Approximate values from a learned model for real and hypothetical materials (not simulated directly):

A (011)-oriented surface of Zn$_{2}$FeWO$_{6}$ in P1 was studied in ML-r²SCAN+U, where its specific surface energy equals 0.9 J m⁻².
A (121)-oriented surface of TeSe in P4$_{2}$/m was studied in ML-r2SCAN, where its specific surface energy equals 0.1 J m⁻².